Mg6 N1 P3 (R-3) | ML-r²SCAN | r2SCAN gap without the coupling: 1.88 eV
La1 Na1 Se4 (P4/nbm) | ML-r²SCAN | r2SCAN gap without the coupling: 0.95 eV
Bi2 Mg1 Se4 (R-3m) | ML-r²SCAN | r2SCAN gap without the coupling: 1.03 eV
Ag1 O8 S2 Tl1 (C2/m) | ML-r²SCAN | r2SCAN gap without the coupling: 1.17 eV